These calculated values have been blurred a little, so none is exact

Compound, Space group, System, Method, Transition level ε(-/3-) measured from the VBM [eV]
monoclinic hafnium oxide, P21/c, C at the O position next to Ca at the Hf position, approximate HSE06, 3.64